Output of a DFT surrogate for known or invented materials (not first-principles results):

We ran ML-r²SCAN+rVV10 on a HfGe2(010)/GeSe(100) stack (remark: this method failed a lab check) and found that its work of interfacial separation is 1.36 J m-2.
When amorphous Zr24.8Ta4.6Ge3.3O67.4 is calculated with ML-r²SCAN+rVV10 (remark: a learned potential made the glass), the mass per unit volume is 5.83 g/cm^3.